# Approximate values from a learned model for known or invented materials (not calculations)

an ML model of a dielectric-dependent hybrid with spin–orbit coupling gives an AgSbO$_3$/Bi$_{0.5}$Y$_{0.5}$ScO$_3$ heterostructure on SrTiO$_3$(001) (remark: this method failed a lab check) a CBO (Y$_{0.5}$Bi$_{0.5}$ScO$_3$ − AgSbO$_3$) of 3.44 eV.

ML-r²SCAN+rVV10 gives amorphous Al36Mg35Hf29 oxide (remark: a learned potential made the glass) a Young modulus of 141 GPa.

ML-r²SCAN gives the (102) surface of MgZn4Se5 [I-4] an ionisation energy of 6.09 eV.

an ML model of a dielectric-dependent hybrid with spin–orbit coupling gives a β-Ga$_{1.75}$In$_{0.25}$O$_3$/β-AlGa$_{0.5}$In$_{0.5}$O$_3$ heterostructure on β-Al$_{0.25}$Ga$_{1.75}$O$_3$(−201) (remark: this method failed a lab check) a CBO (β-AlIn$_{0.5}$Ga$_{0.5}$O$_3$ − β-In$_{0.25}$Ga$_{1.75}$O$_3$) of 0.32 eV.

ML-r²SCAN with HSE06 band edges gives Dy on Cu's site in CaCu2S2 [P-3m1] (remark: further charges may be stable; 4f levels left out) a (+/0) CTL above the VBM of 2.03 eV.

ML-r²SCAN, quasi-harmonic to first order predicts that Cs$_2$Mg$_2$RhSb$_3$O$_{12}$ [C2/m] has a mean linear thermal expansion coefficient at 300 K from r2SCAN of 8.2 ppm/K.

ML-r²SCAN and HSE06 gives Hf$_4$Si$_2$SnGeO$_{16}$ [R3m] an optical dielectric constant of 3.73.

ML-r²SCAN+rVV10 predicts that amorphous Mo47B34P19 oxide (remark: a learned potential made the glass) has a density of 3.55 g/cm3.

ML-r²SCAN+rVV10 predicts that amorphous B53H21N26 at 2.363 g/cm³ (remark: a learned potential made the glass) has a per-atom formation energy of -0.39 eV atom⁻¹.

ML-r²SCAN gives HfV2MnO8 [C2] a B$_0$ of 101 GPa.

ML-GGA-PBEsol gives Co$_5$Al$_2$ [R-3m] an electrical resistivity at 300 K of 8.0 μΩ cm.

ML-r²SCAN predicts that Ru2TbSi2 [I4/mmm] has an electrical resistivity at 300 K of 14.5 μΩ cm.

ML-r²SCAN+rVV10 with HSE06 band edges gives the Nb$_2$O$_5$(111)/Os(0001) interface a Schottky barrier height for electrons of 0.76 eV.

ML-r²SCAN+rVV10 gives a-Nb$_{14.7}$Ti$_{10.6}$Bi$_{6.7}$O$_{68}$ (remark: a learned potential made the glass) a per-atom formation energy of -2.76 eV atom⁻¹.

ML-r²SCAN with HSE06 band edges predicts that a S-site vacancy (V$_{\mathrm{S}}$) in ordered Ba$_{0.8}$Sr$_{0.2}$S [Immm] (Δμ at the growth limit of lowest defect ΔH$_f$) (remark: further charges may be stable) has a formation energy (E$_F$ = E$_g$/2) of -1.20 eV.

ML-r²SCAN+rVV10 gives SrLaCsTe3 [Cmcm] (remark: without LO-TO splitting) a highest-frequency Γ mode without LO–TO splitting of 146 cm^-1.

ML-r²SCAN predicts that titanium-iron-boron metallic glass (57 at.% Ti, 23 at.% Fe and 20 at.% B) (remark: a learned potential made the glass; the modulus is about 15% above a fully relaxed glass's) has a Young modulus of 132 GPa.

an ML model of a dielectric-dependent hybrid with spin–orbit coupling predicts that a β-Ga$_{1.25}$Al$_{0.75}$O$_3$/β-Al$_{0.75}$In$_{0.5}$Ga$_{0.75}$O$_3$ heterostructure on β-Al$_{0.5}$In$_{0.25}$Ga$_{1.25}$O$_3$(010) (remark: this method failed a lab check) has a VBO (β-Al$_{0.75}$Ga$_{1.25}$O$_3$ − β-Al$_{0.75}$In$_{0.5}$Ga$_{0.75}$O$_3$) of -0.01 eV.

ML-r²SCAN+rVV10 gives a (2 1 0)-oriented surface of Ga$_4$SnS$_4$ [Pa-3] an ionisation energy of 5.79 eV.

ML-r²SCAN+rVV10 with HSE06 band edges gives a HfSiS contact to monolayer MoSSe (Se side down) (remark: this method failed a lab check) a Schottky barrier height for electrons of 1.17 eV.

ML-r²SCAN gives RuZn2GeSi [I4mm] a plasma frequency of 4.27 eV.

ML-r²SCAN with HSE06's shift gives a-Zr$_{22.3}$Sr$_{10.9}$B$_{4.5}$O$_{62.3}$ (remark: a learned potential made the glass; this method failed a lab check) an estimated Tauc bandgap E$_g$ of 5.29 eV.

ML-r²SCAN+rVV10 predicts that amorphous gallium-germanium-tellurium-selenium (22 at.% Ga, 34 at.% Ge, 28 at.% Te and 16 at.% Se) (remark: a learned potential made the glass) has a per-atom formation energy of -0.15 eV atom⁻¹.

ML-r²SCAN predicts that cobalt-iron-scandium-boron metallic glass (60 at.% Co, 13 at.% Fe, 11 at.% Sc and 16 at.% B) (remark: a learned potential made the glass; the modulus is about 15% above a fully relaxed glass's) has a Young modulus of 148 GPa.